Machine-learning estimates, not calculations

Task: estimate the ML-predicted r2SCAN+rVV10 result for F$\bar{4}$3m InSb(110) on P2$_1$3 RuSi(100).
Answer: ideal work of separation 1.7 J/m²

Task: estimate the ML-predicted r2SCAN+rVV10 result for Pm$\bar{3}$n Nb$_3$Pt(110) on Fm$\bar{3}$m ThGe(100).
Answer: ideal work of separation 3.1 J/m²

Task: estimate the ML-predicted r2SCAN+rVV10 result for P6$_3$/mmc Ti(10$\bar{1}$1) on Cmcm ZrGe$_2$(021).
Answer: ideal work of separation 3.7 J/m²

Q: What does ML-predicted r2SCAN+rVV10 give for I4/mcm Hf$_2$Ge(211) on P$\bar{3}$m1 CaZn$_2$As$_2$(0001) (remark: this method failed a lab check: work of separation)?
A: The ideal work of separation is 1.8 J/m².

Q: What does ML-predicted r2SCAN+rVV10 give for Pm-3m BaMoO3(110) on Fm-3m TaC(100)?
A: The ideal work of separation is 1.2 J/m².

Task: estimate the ML-predicted r2SCAN+rVV10 result for Pt(111)/VSi$_2$(0001) (remark: this method has passed no lab check, and failed one on pairs that react).
Answer: ideal work of separation 4.8 J/m²

Task: estimate the ML-predicted r2SCAN+rVV10 result for P4/mmm FePd(101) on I4/mmm NbPd3(001).
Answer: ideal work of separation 4.1 J/m²

Q: What does ML-predicted r2SCAN+rVV10 give for R$\bar{3}$m KDyS$_2$(0001) on I4$_1$/amd ScVO$_4$(100)?
A: The ideal work of separation is 0.3 J/m².

Task: estimate the ML-predicted r2SCAN+rVV10 result for Im$\bar{3}$m Fe(100) on Pnnm Pd$_2$B(010).
Answer: ideal work of separation 3.8 J/m²

Q: What does ML-predicted r2SCAN+rVV10 give for Fd$\bar{3}$m MgAl$_2$O$_4$(111) on Ibam SiS$_2$(100)?
A: The ideal work of separation is 0.4 J/m².

Task: estimate the ML-predicted r2SCAN+rVV10 result for P63/mmc Ti2GaN(0001) on Cmcm Hf3AlN(010).
Answer: ideal work of separation 4.2 J/m²

Task: estimate the ML-predicted r2SCAN+rVV10 result for Pm$\bar{3}$m YPt$_3$(100) on Cmce BaB$_2$Se$_6$(001) (remark: this method failed a lab check: work of separation).
Answer: ideal work of separation 1.3 J/m²

Q: What does ML-predicted r2SCAN+rVV10 give for P6/mmm ScB2(0001) on Cmcm ZrTe5(010)?
A: The ideal work of separation is 1.8 J/m².

Task: estimate the ML-predicted r2SCAN+rVV10 result for Pnma Co$_2$Si(001) on P4/nmm BiOF(001) (remark: this method failed a lab check: work of separation).
Answer: ideal work of separation 0.8 J/m²

Q: What does ML-predicted r2SCAN+rVV10 give for P4/nmm WO$_3$(001) on Pm$\bar{3}$m K$_3$OI(100)?
A: The ideal work of separation is 2.2 J/m².

Task: estimate the ML-predicted r2SCAN+rVV10 result for P2$_1$/m Ir$_4$Si$_5$(100) on Pm$\bar{3}$m LaPb$_3$(111).
Answer: ideal work of separation 1.8 J/m²